Compound  Symmetry  System  Method  Remark  Result
BaZr₂O₅  Cmce  -  ML-r2SCANh  -  ε_s 26.6
a-La₂O₃-Ta₂O₅-Al₂O₃ (39 mol% Ta₂O₅ and 6 mol% Al₂O₃, balance La₂O₃)  -  -  ML-r2SCAN+rVV10  a learned potential made the glass  mass density (ρ) 6.94 g cm⁻³
amorphous Si61La39 oxide  -  -  ML-DFT-r2SCAN  a learned potential made the glass  formation energy -3.26 eV per atom
NaBeN  P2₁/c  nitrogen vacancy (V(N))  ML-DD-RSH-CAM  further charges may be stable  transition level ε(+/0) measured from the VBM 3.55 eV
bismuth sodium titanate  Pmc2₁  -  ML-DFT-HSE06  -  estimated energy band gap 3.99 eV
K₂(N₃)I  P4/mbm  -  ML-DFT-r2SCAN  -  m_h* 2.44 m0
NaNb₉C₆Se₆ (0001) surface  P3̄1m  -  ML-DFT-r2SCAN  -  work function Φ 2.50 eV
Ru₅Co₂  C2/c  -  ML-DFT-r2SCAN  -  estimated energy band gap 0.00 eV